Please note that all values here are machine-learned estimates of the indicated method's results, not actual calculations or measurements. Some random noise has been added.

Within estimated HSE06, the defect-defect binding energy for an extra Hf atom on the monolayer with an adsorbed Zn atom as its nearest neighbour in monolayer WSe2 (remark: all defects neutral) comes to about 0.4 eV.
Property: pair binding energy (neutral charge states, negative if unbound); system: one Zr atom in an interstitial position with Sb substituting for N as its nearest neighbour in Si2N2O; estimated HSE06 value: 0.2 eV.
What does estimated HSE06 give for the neutral-pair binding energy (positive when the pair is more stable than its separate neutral parts) of the first-neighbour pair formed by the Cr interstitial and Cu at an interstitial site in litharge-type SnO? -1.2 eV.
In the estimated HSE06 description of substitutional Pd on the Ce site next to the As-on-O substitution in fluorite CeO2, the pair binding energy (neutral charge states, negative if unbound) is about 4.03 eV.
System: an interstitial Cu atom and C occupying one N site on neighbouring sites in cubic BN; functional: estimated HSE06; pair binding energy (neutral charge states, negative if unbound): 4.3 eV.
Our estimated HSE06 estimate of the binding energy (neutral pair relative to its separate neutral parts, positive if bound) for a pair of adjacent defects in monolayer MoSe2 comprising one Pt atom adsorbed on the sheet and Hf occupying one Mo site is 1.77 eV.
The predicted binding energy (energy released when two neutral defects form a neutral pair) for a single Cu interstitial immediately neighbouring Co at a site normally held by C in diamond, using estimated HSE06, is 5.4 eV.
Evaluating the pair binding strength (energy by which the neutral pair lies below its separate neutral constituents) for crystalline InGaZnO4, with Ga and Zn ordered in rows with a vacant In site sitting right next to the Ta-on-In substitution with estimated HSE06 gives 4.0 eV.
Q: What is the estimated HSE06 binding energy (energy released when two neutral defects form a neutral pair) for the nearest-neighbour configuration of the P-on-Al substitution and the As_N substitutional defect in AlN (P63mc)? A: 1.2 eV.
System: the B-on-Te substitution next to one Ru atom adsorbed on the sheet in monolayer MoTe2; functional: estimated HSE06; defect-pair binding energy (all species neutral, positive for attraction): 1.0 eV.
In the case of a single Nb interstitial and substitutional O on the N site side by side in GaN (P63mc), the pair binding energy (neutral charge states, negative if unbound) from estimated HSE06 is 0.1 eV.
Q: What is the estimated HSE06 defect-pair binding energy for a single Hf interstitial immediately neighbouring Br on the N sublattice in Si3N4 (remark: all defects neutral)? A: about -1.0 eV.
